Machine-learning estimates, not calculations

Crystal; Method; Ideal work of separation (W_sep) [J m⁻²]
I4/mmm TiH2(112) on Fm-3m ErSb(100); ML-predicted r2SCAN+rVV10; 1.5
film of NbP (001) on LaPd3 (100); ML-predicted r2SCAN+rVV10; 4